These calculated values have been blurred a little, so none is exact.

Result for the I-42d CuAlTe2(001)/F-43m GaP(100) heterointerface, approximate r²SCAN+rVV10 with HSE06 band edges level, conduction offset (film less substrate): -0.58 eV.
According to approximate r²SCAN+rVV10 with HSE06 band edges, the conduction offset (film less substrate) for F-43m TaRuSb(110) on R3c BiAlO3(11-20) equals about 0.34 eV.
Note that the approximate r²SCAN+rVV10 with HSE06 band edges conduction offset (film less substrate) for the P4_2/n Ag4SiO4(110)/P2_12_12_1 ZnO2H2(001) heterointerface is -1.29 eV.
For a system consisting of the R-3m Bi2Se3(0001)/Cmc2_1 Ag2GeS3(100) heterointerface, the approximate r²SCAN+rVV10 with HSE06 band edges conduction offset (film less substrate) is about -1.37 eV.
Here the conduction offset (film less substrate) for the I4mm Pb2ZrTiO6(100) [perovskite (110)]/R3m BaTiO3(11-20) heterointerface is given by approximate r²SCAN+rVV10 with HSE06 band edges as about 0.73 eV.
Within approximate r²SCAN+rVV10 with HSE06 band edges, the conduction offset (film less substrate) for the R-3m CuAlO2(01-12)/I4/mcm RbN3(112) heterointerface comes to -0.30 eV.
Approximate r²SCAN+rVV10 with HSE06 band edges | the R-3c InF3(10-14)/Ia-3 Y2O3(110) heterointerface | conduction offset (film less substrate) | -2.15 eV
As for P63mc ZnS(0001)A [4H polytype] on R-3m TlErS2(0001) (remark: 4f levels left out), the conduction offset (film less substrate) with approximate r²SCAN+rVV10 with HSE06 band edges comes out at 0.1 eV.
For a system consisting of the Pnma YScO3(100)/Pm-3m PbTiO3(110) heterointerface, the approximate r²SCAN+rVV10 with HSE06 band edges conduction offset (film less substrate) is about 3.0 eV.
The predicted conduction offset (film less substrate) for the Ia-3 Y2O3(110)/P-4m2 InGaSb2(112) [zincblende (110)] heterointerface, using approximate r²SCAN+rVV10 with HSE06 band edges, is 3.05 eV.
Density functional theory with approximate r²SCAN+rVV10 with HSE06 band edges puts the conduction offset (film less substrate) for the R-3m Al4C3(0001)/Aem2 Bi2TeO5(100) heterointerface at about 1.6 eV.
The approximate r²SCAN+rVV10 with HSE06 band edges data give the conduction offset (film less substrate) for the Pnnm InS(100)/P-4m2 Ga2AsP(100) [zincblende (110)] heterointerface as -1.4 eV.
At the approximate r²SCAN+rVV10 with HSE06 band edges level, the conduction offset (film less substrate) for the R-3 BiI3(0001)/Pnnm InS(010) heterointerface is about -0.31 eV.
Evaluating the conduction offset (film less substrate) for the I-42m Cu2CdGeTe4(110)/R-3m KBiS2(10-14) heterointerface with approximate r²SCAN+rVV10 with HSE06 band edges gives about 0.31 eV.
